Estimated by a model fitted to DFT

| compound | theory | remark | result |
|---|---|---|---|
| P4/mmm TiAl(101) on I4/mmm Bi2O2Se(112) | estimated r2SCAN+rVV10 | this method failed a lab check: work of separation | work of separation (WoS) 1.75 J/m2 |
| Cmcm CaAg(010) on R-3m RbTmO2(10-14) | estimated r2SCAN+rVV10 | this method failed a lab check: work of separation | work of separation (WoS) 0.93 J/m2 |
| Fm-3m Rh2P(110) on Fd-3m TiW(110) [bcc (110)] | estimated r2SCAN+rVV10 | - | work of separation (WoS) 4.56 J/m2 |
| β′-TaRu(110) grown on tetragonal BaNb4O6(001) | estimated r2SCAN+rVV10 | - | work of separation (WoS) 2.39 J/m2 |
| tetragonal Cu2ZnGeS4(001) grown on orthorhombic Ta3N5(110) | estimated r2SCAN+rVV10 | - | work of separation (WoS) 0.93 J/m2 |
| fcc Cu(111) grown on hexagonal Hf(10-10) | estimated r2SCAN+rVV10 | - | work of separation (WoS) 3.71 J/m2 |
| R-3m YOF(0001) on P-3m1 Er2O2Se(01-11) | estimated r2SCAN+rVV10 | - | work of separation (WoS) 0.62 J/m2 |
| Ti(0001) on BaSO4(100) (baryte structure) | estimated r2SCAN+rVV10 | this method failed a lab check: a work of adhesion's change between two substrates | interfacial cleavage energy 1.15 J/m2 |
| cubic CaS(100) grown on ferroelectric orthorhombic ZrO2(100) | estimated r2SCAN+rVV10 | - | work of separation (WoS) 0.59 J/m2 |
| CrB-type TaB(111) grown on D03 Fe3Al(111) | estimated r2SCAN+rVV10 | - | work of separation (WoS) 4.45 J/m2 |
| P21/m V2O5(001) on P-3m1 Hf2N2S(0001) | estimated r2SCAN+rVV10 | - | work of separation (WoS) 0.79 J/m2 |
| cubic MgAg(110) grown on face-centered cubic Ni(110) | estimated r2SCAN+rVV10 | - | work of separation (WoS) 2.87 J/m2 |
| α-W(110) grown on AlB2-type YbSi2(10-11) | estimated r2SCAN+rVV10 | - | work of separation (WoS) 3.51 J/m2 |
| γ′-Cu3Al(100) grown on scheelite-type SrZnF4(101) | estimated r2SCAN+rVV10 | this method failed a lab check: work of separation | work of separation (WoS) 1.31 J/m2 |
| hexagonal AlB2(0001) grown on orthorhombic YSi(010) | estimated r2SCAN+rVV10 | - | work of separation (WoS) 2.64 J/m2 |
| rhombohedral Ti5Al2C3(0001) grown on hexagonal ZrB2(10-11) | estimated r2SCAN+rVV10 | - | work of separation (WoS) 3.87 J/m2 |
| orthorhombic AlGaN2(010) [wurtzite (10-10)] grown on cubic K2SnCl6(100) | estimated r2SCAN+rVV10 | - | work of separation (WoS) 0.41 J/m2 |
| cubic Rb2SnCl6(110) grown on cubic Ge(110) | estimated r2SCAN+rVV10 | - | work of separation (WoS) 0.77 J/m2 |
| MAX-phase V2GaC(0001) grown on orthorhombic Cu3Ge(001) | estimated r2SCAN+rVV10 | - | work of separation (WoS) 4.08 J/m2 |
| P6422 TaSi2(10-10) on Pm-3m SrTiO3(100) | estimated r2SCAN+rVV10 | this method failed a lab check: work of separation | work of separation (WoS) 1.99 J/m2 |
| tetragonal Pd4Se(100) grown on PuBr3-type DyCl3(021) | estimated r2SCAN+rVV10 | this method failed a lab check: work of separation | work of separation (WoS) 0.65 J/m2 |
| hexagonal Mg(0001) grown on tetragonal La2O2Te(103) | estimated r2SCAN+rVV10 | this method failed a lab check: work of separation | work of separation (WoS) 0.73 J/m2 |
| tetragonal SrNb4O6(001) grown on hexagonal Y5Ge3(10-10) | estimated r2SCAN+rVV10 | - | work of separation (WoS) 2.2 J/m2 |
| Na(110) coating on BaO-terminated BaTiO3(001) | estimated r2SCAN+rVV10 | this method failed a lab check: a work of adhesion's change between two substrates | interfacial cleavage energy 0.35 J/m2 |